# Estimates from a network trained on simulations for real and hypothetical materials

Calculations on P63/mmc MoS2(0001) on R3m GeTe(11-20) with ML-r2SCAN+rVV10 (remark: this method failed a lab check) yield a work of separation of 0.29 J/m².